Estimates, from a fitted model

# ML-estimated high-frequency dielectric constant; ML-estimated Debye temperature [K]; ML-estimated thermal conductivity [W/(m K)]
Ce2O6RuZn | 6.2, 375, 2.7
EuHO9Rb4V2 | 3.08, 264, 1.5
ErO3Sc | 4.15, 512, 2.8
Sm2Ti3O9 | 4.99, 534, 2.0
NSc3Te3 | 9.6, 251, 2.2
Al0.71In0.29N | 4.66, 667, 20
Br3Tl | 4.88, 104, 0.43
CuNa2P2 | 7.9, 318, 1.9